Property summary for KTlF4: ML-estimated formation enthalpy, -2.3 eV per atom.
Property summary for NaC3: ML-estimated formation enthalpy, 0.14 eV per atom.
Property summary for Li6MgO4: ML-estimated formation enthalpy, -2.2 eV per atom.
Property summary for Rh2B: ML-estimated formation enthalpy, -0.39 eV per atom.